Rough figures, taken from calculations and perturbed at random

formula, symmetry, system, theory, remark, "association energy ((Si_Hf–Liᵢ)¹⁻ formed from Si_Hf²⁻ + Liᵢ¹⁺, isolated defects minus complex) [eV]"
monoclinic hafnium dioxide, "P2₁/c, No. 14", Si-Li pair (Si_Hf–Liᵢ), approximate HSE, some electrons of Si_Hf(-2) may be the host's own, 1.86